TlGdP2S6 (P21, #4); ML-HSE06; heat of formation -0.9 eV atom⁻¹
Ba4IrO7 (C2); ML-HSE06; estimated energy gap 2.1 eV
Hf6Be7Zn16 (Fm-3m), (110) surface; ML-r2SCAN+rVV10; surface energy γ 2.1 J m-2
Ag2ZnAl2S5(010) surface (Cm, #8), from the bulk band edges; ML-HSE06; VBM depth below vacuum 6.2 eV
NaK3Ag2Sb2(112) surface (P-4m2, #115); ML-r2SCAN+rVV10; VBM depth below vacuum 2.9 eV
SrPtSbAs (Cmcm); ML-r²SCAN; plasma energy 3.9 eV
Mn6SeS2Cl6 (Pm, #6); ML-r2SCAN+rVV10; hole effective mass 1.5 mₑ
CuB3P2Te2(100) surface (P-4m2, #115); ML-r²SCAN; surface energy γ 0.6 J m-2
CoHI bilayer; ML-r2SCAN+rVV10 (remark: this method failed a lab check); separation energy per unit area 0.24 J m-2
ordered Ti0.2Zr0.8N(10-14) surface (R-3m, #166); ML-r²SCAN; surface energy γ 1.6 J m-2
MgNiH2 (P4/mmm, #123); ML-HSE06; estimated energy gap 0.0 eV
ordered Sc0.125Ga0.875N (Cm, #8), substitutional Si on the Ga site (Si_Ga); ML-HSE06 (remark: further charges may be stable); (1+/0) defect level above the top of the valence band 3.4 eV